Ca3 Ge4 Ni4 [I-43m], neutral V_Ca, Ca-rich / ML-r2SCAN / defect formation energy 2.41 eV
A15 Ti3Pd, neutral V_Pd, Pd-rich / ML-r2SCAN / defect formation energy 4.26 eV
C2 Ir1 Tm1 [Amm2], neutral V_C, C-rich / ML-r2SCAN / defect formation energy 1.04 eV
Sr(BF4)(PF6) [P-62m], neutral F vacancy, F-rich / ML-r2SCAN / defect formation energy 5.31 eV
Al4 Cr1 La2 Os3 [C222], neutral V_La, La-rich / ML-r2SCAN / defect formation energy 4.37 eV
Ga7AlP8 [F-43m], neutral Ga vacancy, Ga-rich / ML-r2SCAN / defect formation energy 4.77 eV
B1 Ga1 Y3 [Pm-3m], neutral V_B, B-rich / ML-r2SCAN / defect formation energy 0.13 eV
Sc2CdTe [P321], neutral Cd vacancy, Cd-rich / ML-r2SCAN / defect formation energy 1.44 eV
Co3 Fe13 N4 [Pm-3m], neutral V_N, N-rich / ML-r2SCAN / defect formation energy 0.39 eV
Cd1 Cr4 Se8 [F-43m], neutral V_Se, Se-rich / ML-r2SCAN / defect formation energy 1.45 eV
Au2 Co1 La6 N1 [P21/c], neutral V_N, N-rich / ML-r2SCAN / defect formation energy 3.28 eV
Ru1 Se1 Te1 [P21/c], neutral V_Se, Se-rich / ML-r2SCAN+rVV10 / defect formation energy 3.74 eV